Surrogate-model predictions

zirconium molybdate (20-1) deposited on magnesium bromide (0001) was studied in ML-predicted r2SCAN+rVV10, where its work of separation equals 0.18 J/m².
actinium(111) deposited on potassium hexachloroplatinate (111) was studied in ML-predicted r2SCAN+rVV10 (remark: this method failed a lab check: work of separation), where its work of separation equals 3.01 J/m².
Within ML-predicted r2SCAN+rVV10, platinum(100) deposited on tantalum monoboride (111) is found to have a work of separation of 5.68 J/m².
nickel(110) deposited on hexagonal cadmium sulfide (11-20) was studied in ML-predicted r2SCAN+rVV10 (remark: this method failed a lab check: work of separation), where its work of separation equals 2.03 J/m².
lithium sulfide (110) deposited on zinc fluoride (110) was studied in ML-predicted r2SCAN+rVV10, where its work of separation equals 0.71 J/m².
Within ML-predicted r2SCAN+rVV10, ruthenium(10-10) deposited on BaAg5(11-21) is found to have a work of separation of 2.72 J/m².
Within ML-predicted r2SCAN+rVV10, Fd-3m SrPd2(110) on Fd-3m YRh2(100) is found to have a work of separation of 2.79 J/m².
Within ML-predicted r2SCAN+rVV10, strontium molybdate (001) deposited on silica(001) (P4_32_12) is found to have a work of separation of 2.08 J/m².